Machine-learning estimates, not calculations

Fm-3m Pd(111) on C2/c Cu6Sn5(100) by ML-r2SCAN+rVV10 -> interface separation energy 3.21 J/m^2
P4/nmm BiOF(001) on P43212 ZnP2(001) by ML-r2SCAN+rVV10 -> interface separation energy 0.43 J/m^2
TiB(101)–Rh(111) interface by ML-r2SCAN+rVV10 (remark: this method has passed no lab check, and failed one on pairs that react) -> work of interfacial separation per unit area 4.75 J/m^2
Th(111) [Fm-3m] on top of Ta4N5(100) [I4/m] by ML-r2SCAN+rVV10 -> interface separation energy 3.27 J/m^2
P4/mmm MnPt(101) on P-6m2 LiPd(0001) by ML-r2SCAN+rVV10 -> interface separation energy 3.45 J/m^2
R-3m LiPb(01-12) on C2/m CuAl(001) by ML-r2SCAN+rVV10 -> interface separation energy 1.72 J/m^2
Nb3Ge(110) [Pm-3n] on top of YZn(100) [Pm-3m] by ML-r2SCAN+rVV10 -> interface separation energy 3.48 J/m^2
FeSe2(101) [Pnnm] on top of InN(11-20) [P63mc] by ML-r2SCAN+rVV10 -> interface separation energy 1.33 J/m^2